ML-r2SCAN+rVV10 and r2SCAN gives Sr5PbS13 (space group P3_121, trigonal) a highest shear-mode piezoelectric charge coefficient of 18.3 pC/N.